Q: What does ML-r2SCAN+rVV10 give for amorphous C66Si23Mg11 oxide (remark: a learned potential made the glass)?
A: The E_form is -2.4 eV/atom.